Values estimated by a neural network for materials that may not exist

ML-r2SCAN run on Ti₂Si in #140, (332) facet finished: electron work function = 4.15 eV
ML-r²SCAN+U run on NiGa3O3 in Cm finished: formation energy = -1.53 eV/atom